Estimated by a model fitted to DFT

Task: estimate the ML-r2SCAN+rVV10 result for P-6m2 TaN(11-20) on P42/mbc SeO2(100) (remark: this method failed a lab check: work of separation).
Answer: work of interfacial separation 3.67 J/m²

Task: estimate the ML-r2SCAN+rVV10 result for Na(100) on top of Y₅Ge₃(101̄0).
Answer: work of interfacial separation 0.83 J/m²

Q: What does ML-r2SCAN+rVV10 give for P63/mmc Pt2B(0001) on Im-3m Ta(100)?
A: The work of interfacial separation is 4.81 J/m².

Q: What does ML-r2SCAN+rVV10 give for ZrTe(101̄0) on top of NbGa₃(112)?
A: The work of interfacial separation is 0.85 J/m².